Surrogate-model predictions

[surrogate HSE06] InGaZnO4 (P2/m), nearest-neighbor pair of Sr at an In site and substitutional Sn on the In sublattice, an ordered alloy (remark: shallow levels aren't counted): ε(+1/0) referenced to the valence band edge = 0.19 eV
[ML-estimated HSE06] anatase TiO2, complex of In replacing a Ti atom and interstitial C (remark: shallow levels aren't counted): location of ε(+3/+1) above the valence band edge = 3.02 eV
[ML-estimated HSE06] Si2N2O (Cmc21), Ga substituting for O as a nearest neighbour of N occupying one O site: binding energy of the neutral pair = 1.85 eV
[estimated HSE06] monoclinic ZrO2, Hf on Zr's site next to interstitial Fe: binding energy at E_F = the host's own trapped hole's level = 0.02 eV
[ML-HSE06] β-Si3N4, phosphorus on the nitrogen site next to interstitial hydrogen: pair binding energy (P_N(0) + H_i(+1) → P_N–H_i(+1)) = 0.4 eV
[estimated HSE06] cubic BN, one La atom in place of a host B atom with a single N vacancy as its nearest neighbour (remark: shallow levels aren't counted): transition level above valence band (+1/0) = 3.73 eV
[ML-estimated HSE06] zinc-blende ZnSe, +1 state of Zn-site Nb with an adjacent Zn vacancy: diffusion barrier = 1.76 eV
[surrogate HSE06] 3C-SiC, Co_i defect directly beside an interstitial Cl atom: neutral complex dissociation energy = 1.43 eV
[ML-r2SCAN] GaAs, substitutional Cl on the As sublattice diffusing with a As vacancy, q = +3, zinc-blende: activation energy for migration = 2.36 eV
[ML-estimated HSE06] rutile SnO2, nearest-neighbor pair of a V_Sn vacancy and chlorine replacing an oxygen atom (remark: shallow levels aren't counted): thermodynamic charge transition level (-2/-3) from the valence band = 2.38 eV
[ML-estimated HSE06] AlAs (F-43m), interstitial Pd atom in the +1 charge state, zinc-blende: long-range migration barrier = 0.38 eV
[estimated HSE06] silicon, extra Cl atom between lattice sites adjacent to Cu at an interstitial site: binding energy (positive if they attract) (between neutral defects) = 0.88 eV
[ML-predicted r2SCAN] Cu2O, C on interstitial sites in charge state +2, cuprite: migration barrier = 1.03 eV
[ML-estimated r2SCAN] WSe2, Cu in interstitial configuration with charge +2, bulk 2H: diffusion barrier = 0.76 eV
[surrogate HSE06] wurtzite GaN (P63mc), Cl_N-Cl_i complex: binding energy for all-neutral constituents = 1.76 eV
[ML-r2SCAN] zinc-blende CdTe, Ti interstitial carrying total charge +4: diffusion barrier = 1.35 eV